Estimates, from a fitted model

For each compound: ML-estimated elastic stiffness constant C11 [gigapascals]; ML-estimated volume per atom V₀ [Å³]; ML-estimated fusion temperature [kelvins]; ML-estimated highest zone-centre phonon frequency [cm⁻¹]; ML-estimated formation enthalpy [eV/atom]
Ta0.75Hf0.25 is 220 19.12 2701 168 -0.05
I4/mcm SiMo5O2 is 395 12.89 2048 581 -0.81
Cr0.88Fe0.12 is 348 11.98 1815 339 0.07
Dy2Re2O7 is 338 12.21 2134 749 -2.72
KCaTi3F15 is 73 15.17 794 728 -3.64
EuTi0.97V0.03O3 is 321 11.94 2183 590 -3.46
Ag0.98Pd0.02 is 129 16.99 1236 176 -0.01
Tl3As0.85P0.15Se3 is 28.4 28.7 574 301 -0.31
SrHg2As2H2O8 is 99 13.39 962 1588 -1.44
C5Au6 is 129 15.52 1046 1273 0.59
Cd3HgSe4 is 74 28.3 1338 196 -0.60
AlZn is 119 15.89 747 240 -0.06
Zn2Sn is 81 20.9 602 158 -0.01
Nd2Ag3Sb3 is 115 24.3 1422 163 -0.67
Si0.2Mg0.8 (P6_3/mmc, #194) is 84 21.1 897 332 -0.10
Ga0.4Cu0.6 is 171 13.51 821 264 -0.11